Surrogate-model predictions

zinc-blende GaP, complex of Ti on the Ga site and the Ga vacancy by ML-estimated HSE06 (remark: shallow levels aren't counted) → transition level above valence band (-2/-3) 1.86 eV
3C-SiC [F-43m], first-neighbour pair formed by Ag substituting for C and one P atom in place of a host C atom by ML-predicted HSE06 (remark: shallow levels aren't counted) → ε(+2/+1) referenced to the valence band edge 0.51 eV